1. Na3Ag3Sb2 (R-3m): ML-r²SCAN+rVV10 G 16 GPa
2. amorphous 74.2SiO2-17.6Al2O3-8.2B2O3 (mol%): ML-r²SCAN (remark: a learned potential made the glass) static relative permittivity ε_r 4.5
3. Nb5Tl2Te2 (P4/nmm): ML-r²SCAN ω_p 2.8 eV
4. MoSe2(0001) with a CuAlTe2(103) overlayer: ML-r²SCAN+rVV10 with HSE06 band edges barrier height for holes going from CuAlTe2 to MoSe2 0.1 eV
5. Ce2SbO5 (Pnma): ML-HSE predicted bandgap 1.2 eV
6. AgBe2PSe4 (I-42m), silver vacancy (V_Ag), Δμ at the growth limit of lowest defect ΔH_f: ML-r²SCAN with HSE06 band edges (remark: further charges may be stable) formation energy with the Fermi level at midgap -0.4 eV
7. C8H4N2 (Pmn21): ML-r²SCAN+rVV10 formation energy from the elements 0.1 eV per atom
8. μ-W6Fe7, (0001) facet: ML-r²SCAN surface energy per unit area 3.0 J/m²
9. Sr(001) in contact with Al2O3(0001) (corundum structure): ML-r²SCAN+rVV10 (remark: this method failed a lab check) work of separation (WoS) 1.5 J/m²
10. Mg2GaSbN4 (Pmn21), tungsten dopant on an antimony site (W_Sb): ML-r²SCAN with HSE06 band edges (remark: further charges may be stable) (+1/0) charge transition level above the VBM 2.6 eV
11. amorphous SiO2/HfO2 stack with an oxide layer whose cations are 75% thorium and 25% tantalum: ML-r²SCAN (remark: a learned potential made the glass; this method failed a lab check; the HfO2 is largely crystalline) gate threshold voltage shift -0.33 V
12. Sc2O(CN2)2 (C2/c): ML-r²SCAN G 52 GPa